Values estimated by a neural network for real and hypothetical materials:

According to ML-r2SCAN+U, FeCrS3 [C2/c] has an estimated dE_g^dir/d ln V of 1.4 eV.
According to ML-r2SCAN, NiRb₂S₂ [Immm] has an estimated dE_g^dir/d ln V of -1.0 eV.
At the ML-r2SCAN level, Mg₃N₁₄ [P2₁/c] shows an estimated dE_g^dir/d ln V of 0.2 eV.
At the ML-r2SCAN+rVV10 level, NaLiV2Mo2O12 [R3] shows an estimated dE_g^dir/d ln V of 0.2 eV.
At the ML-r2SCAN level, CrO₃ (chromium trioxide) [P6₃] shows an estimated dE_g^dir/d ln V of 0.5 eV.
According to ML-r2SCAN+rVV10, CaP4O6I10 [P-1] has an estimated dE_g^dir/d ln V of 0.5 eV.
At the ML-r2SCAN level, RbGe (rubidium germanide) [I4₁/acd] shows an estimated dE_g^dir/d ln V of -1.1 eV.
According to ML-r2SCAN, CaNb2O(Sb4O13)(Sb2O7) [C2/m] has an estimated dE_g^dir/d ln V of -7.3 eV.
According to ML-r2SCAN+rVV10, ZnMg₂K₆I₄Br₈ [P1̄] has an estimated dE_g^dir/d ln V of -1.3 eV.
According to ML-r2SCAN+U, Tl2MnF5 [P21/c] has an estimated dE_g^dir/d ln V of 1.8 eV.
At the ML-r2SCAN level, Hg₅F₇ [P1̄] shows an estimated dE_g^dir/d ln V of 1.4 eV.
According to ML-r2SCAN, SrW₃O₁₂Se₂ [P6₃] has an estimated dE_g^dir/d ln V of 0.7 eV.
At the ML-r2SCAN+U level, Hg₂V₃Sr₅O₅F₂₀ [Pca2₁] shows an estimated dE_g^dir/d ln V of 0.8 eV.
According to ML-r2SCAN+U, PaVBa₂O₆ [Immm] has an estimated dE_g^dir/d ln V of 2.0 eV.
According to ML-r2SCAN+rVV10, Ge₁₇H₁₃CuN₃O₆ [C2] has an estimated dE_g^dir/d ln V of 0.8 eV.
At the ML-r2SCAN+rVV10 level, Sn₈K₁₄Ge₂Te₃Se₂₈ [Fm3̄m] shows an estimated dE_g^dir/d ln V of 0.5 eV.
At the ML-r2SCAN+rVV10 level, BaPtSeS [P63mc] shows an estimated dE_g^dir/d ln V of 1.6 eV.
According to ML-r2SCAN+U, RaSrOF4 [Pca21] has an estimated dE_g^dir/d ln V of -0.8 eV.
According to ML-r2SCAN, GeP2IrRh2O12 [P-3] has an estimated dE_g^dir/d ln V of -0.6 eV.
At the ML-r2SCAN level, HfTb₂Se₅ [Pnma] (remark: 4f levels left out) shows an estimated dE_g^dir/d ln V of 1.6 eV.
At the ML-r2SCAN level, CuOF4 [P21/c] shows an estimated dE_g^dir/d ln V of 0.5 eV.
According to ML-r2SCAN, NiCaSrF₆ [P3̄1c] has an estimated dE_g^dir/d ln V of -0.9 eV.
According to ML-r2SCAN, Na₄Cu₉O₁₈Cl₂ [P1̄] has an estimated dE_g^dir/d ln V of 0.0 eV.